# A fitted model's guesses for possibly hypothetical materials (not first-principles results)

1. MgCdInGaO5 in Pc, (010) surface: ML-r2SCAN ionization potential 6.1 eV
2. melt-quenched amorphous 58SrO–42GeO2 (mol%): an ML model of a learned potential ρ_mass 4.2 g/cm^3